# Machine-learning estimates for possibly hypothetical materials (not calculations)

| compound | space group | case | theory | remark | result |
|---|---|---|---|---|---|
| CdSbO2Br | C2/m | - | ML-r²SCAN | - | ε_inf 4.8 |
| tetragonal Ti5Se4(100) contact to orthorhombic inverse perovskite Sr3SiO(100) | - | - | ML-r²SCAN+rVV10 with HSE06 band edges | this method failed a lab check | Ec − EF at the interface 0.9 eV |
| Cu2MnTe2 | P-3m1 | neutral Te vacancy, Te-rich | ML-r²SCANh | - | formation energy 2.4 eV |
| hexagonal Au3Si | P63/mmc | (21-30) slab | ML-r²SCAN | - | surface formation energy 0.6 J m-2 |
| LuAc3O6 | C2/m | - | ML-r²SCAN | - | estimated E_gap 3.6 eV |
| tetragonal Nb2PtB2 | P4/mbm | (301) slab | ML-r²SCAN | - | surface formation energy 2.8 J m-2 |
| melt-quenched amorphous germanium-arsenic-tellurium-selenium (21 at.% Ge, 7 at.% As, 15 at.% Te and 57 at.% Se) | - | - | an ML model of a learned potential | - | mass density (ρ) 4.3 g/cm³ |
| hexagonal UAgSe2S2 | P-6m2 | (11-28) slab | ML-r²SCAN+rVV10 | - | surface formation energy 0.4 J m-2 |